Formula  Space group  System  Theory  Remark  Result
Hf2Ga contact on InAlAs2 (110)  -  -  ML-r2SCAN  -  interfacial energy σ 0.35 J m⁻²
TaInF6  No. 9  -  ML-r2SCAN  -  shear modulus G 5.9 GPa
AgLi5Se3  No. 15  -  ML-DD-r2SCANH with spin-orbit coupling  -  predicted bandgap energy 3.48 eV
double-layer CoCl3  -  -  ML-r2SCAN+rVV10  this method failed a lab check  reversible work of separation per unit interface area 0.208 J m⁻²
a-Sr0.48Ti0.28Zr0.19H0.05 (2.179 g/cm3)  -  -  ML-r2SCAN+rVV10  a learned potential made the glass  modulus of elasticity 29.5 GPa
Ta7BiO19  No. 188  Ni replacing Ta, growth conditions giving the lowest defect formation energy  ML-r2SCAN with HSE06 band edges  further charges may be stable  defect formation enthalpy with the Fermi energy at midgap 1.57 eV
YIn3N4  Pmn21  -  ML-r2SCAN  -  bulk modulus K 134 GPa
HfFeO3  No. 62  (100) facet  ML-r2SCAN+U+rVV10  -  surface formation energy 1.47 J m⁻²
HfGe on Cd2SeTe(110)  -  -  ML-r2SCAN  -  interfacial energy σ 0.54 J m⁻²
Ni2Rh2O5  R-3m  -  ML-r2SCAN+U  -  bulk modulus K 186 GPa
β-Ga0.75Al1.25O3/β-Al1.25In0.5Ga0.25O3 interface on a (001) β-Al0.75Ga1.25O3 substrate  -  -  an ML model of a dielectric-dependent hybrid + SOC  this method failed a lab check  ΔE_v (β-Al1.25Ga0.75O3 relative to β-Al1.25In0.5Ga0.25O3) -0.22 eV
PtYC2  No. 38  -  ML-r2SCAN  -  ΔE_f -0.53 eV per atom
SnRh2Sc  No. 225  (110) facet  ML-r2SCAN  -  workfunction 4.12 eV
a-Te0.71Se0.29  -  -  ML-r2SCAN+rVV10  a learned potential made the glass  energy of formation from the elements 0.11 eV per atom
PtRuRe  No. 40  (010) facet  ML-r2SCAN  -  surface formation energy 2.52 J m⁻²
I4/mcm Pt3Ge(112) on Pnma Sr2Sn(001)  -  -  ML-r2SCAN+rVV10  this method failed a lab check  work of separation (WoS) 2.56 J m⁻²
Mn2Os2Ir2GaAl  P-4m2  -  ML-r2SCAN  -  ΔE_f -0.40 eV per atom
Sc2S3  C2/m  Cl on S's site, in the growth that favours it most  ML-r2SCAN with HSE06 band edges  further charges may be stable  defect formation enthalpy with the Fermi energy at midgap -0.56 eV
ZrY3Na3S8  No. 166  native Y interstitial, growth conditions giving the lowest defect formation energy  ML-r2SCAN with HSE06 band edges  further charges may be stable  defect formation enthalpy with the Fermi energy at midgap -1.08 eV
Sr8Pt2AuIn  P2/m  -  ML-r2SCAN  -  predicted bandgap energy 0.00 eV
VBaRbSe4  No. 62  -  ML-G0W0 with spin-orbit coupling  -  predicted bandgap energy 2.29 eV
amorphous Al45Y24Si19Hf12 oxynitride with 58% N  -  -  ML-r2SCAN  a learned potential made the glass  static dielectric constant ε_0 14.0
Mo with N in solid solution (650 K)  -  -  ML-r2SCAN  -  Gibbs energy of GB segregation -2.13 eV
La2MgTe4  I-42d  -  ML-r2SCAN+rVV10  -  ΔE_f -1.59 eV per atom